Machine-learning estimates, not calculations

AuI(001) (P4_2/ncm) covered by Sr2ZnN2(001) (I4/mmm) by estimated r²SCAN+rVV10 -> ideal work of separation (W_sep) 0.4 J/m^2
I4/mcm Zr2Si(211) on P6/mmm YGa2(0001) by estimated r²SCAN+rVV10 -> ideal work of separation (W_sep) 2.68 J/m^2
PrBr3(11-20) (P6_3/m) covered by NbB(010) (Cmcm) by estimated r²SCAN+rVV10 (remark: this method failed a lab check: work of separation) -> ideal work of separation (W_sep) 0.92 J/m^2
Bi(0001) on PtCoO2(11−20) (delafossite structure) by estimated r²SCAN+rVV10 (remark: this method has passed no lab check, and failed one on pairs that react) -> separation work 1.2 J/m^2
SiC(11−20) (4H type) with a Ce(001) overlayer by estimated r²SCAN+rVV10 (remark: this method failed its lab check) -> separation work 3.23 J/m^2
V3B2(201) (P4/mbm) covered by Hf3Al3C5(0001) (P6_3/mmc) by estimated r²SCAN+rVV10 -> ideal work of separation (W_sep) 3.37 J/m^2
FeB-structured ZrSi(210) with an Al(001) overlayer by estimated r²SCAN+rVV10 (remark: this method has passed no lab check, and failed one on pairs that react) -> separation work 2.32 J/m^2
FeNi3(110) (Pm-3m) covered by Ti3Ge(110) (I-4) by estimated r²SCAN+rVV10 -> ideal work of separation (W_sep) 4.42 J/m^2
HoHg(111) (Pm-3m) covered by Ni2In3(10-10) (P-3m1) by estimated r²SCAN+rVV10 -> ideal work of separation (W_sep) 2.79 J/m^2
Pb2ZrTiO6(110) (I4mm) [perovskite (100)] covered by RbH(100) (Fm-3m) by estimated r²SCAN+rVV10 -> ideal work of separation (W_sep) 1.67 J/m^2
AgCuS(010) (Cmcm) covered by Bi2O2Se(103) (I4/mmm) by estimated r²SCAN+rVV10 -> ideal work of separation (W_sep) 0.5 J/m^2
CuAu(001) (P4/mmm) covered by CoSi(100) (P2_13) by estimated r²SCAN+rVV10 -> ideal work of separation (W_sep) 3.36 J/m^2
CuS(0001) (P6_3/mmc) covered by Cs(110) (Im-3m) by estimated r²SCAN+rVV10 -> ideal work of separation (W_sep) 1.21 J/m^2
La2O3(0001) (P-3m1) covered by Mo3Si(110) (Pm-3n) by estimated r²SCAN+rVV10 (remark: this method failed a lab check: work of separation) -> ideal work of separation (W_sep) 1.83 J/m^2
Gd3BiO3(100) (C2/m) covered by KNiF3(100) (Pm-3m) by estimated r²SCAN+rVV10 -> ideal work of separation (W_sep) 0.99 J/m^2
rhombohedral trifluoride-structured AlF3(01−12) with a CuPd(110) overlayer by estimated r²SCAN+rVV10 (remark: this method failed a lab check: a work of adhesion's change between two substrates) -> separation work 0.36 J/m^2
I4/mmm TiGa3(112) on Immm Ti3B4(001) by estimated r²SCAN+rVV10 -> ideal work of separation (W_sep) 2.92 J/m^2
Li3Sb(100) (Fm-3m) covered by CaMoO4(101) (I4_1/a) by estimated r²SCAN+rVV10 -> ideal work of separation (W_sep) 1.39 J/m^2
YSi2(10-10) (P6/mmm) covered by Ti3Al(0001) (P6_3/mmc) by estimated r²SCAN+rVV10 -> ideal work of separation (W_sep) 3.16 J/m^2
BiTi8O7(010) (Cmmm) covered by Zr2Ni(110) (I4/mcm) by estimated r²SCAN+rVV10 -> ideal work of separation (W_sep) 2.65 J/m^2
Si(100) (Fd-3m) covered by SrTiO3(110) (Pm-3m) by estimated r²SCAN+rVV10 -> ideal work of separation (W_sep) 1.99 J/m^2
scheelite-structured HfGeO4(112) with a Ce(001) overlayer by estimated r²SCAN+rVV10 (remark: this method failed a lab check: a work of adhesion's change between two substrates) -> separation work 3.07 J/m^2
SiC(100) (F-43m) covered by GaN(110) (F-43m) by estimated r²SCAN+rVV10 -> ideal work of separation (W_sep) 3.38 J/m^2
Pm-3m ScPt3(100) on Pm-3m TlCl(110) by estimated r²SCAN+rVV10 (remark: this method failed a lab check: work of separation) -> ideal work of separation (W_sep) 1.12 J/m^2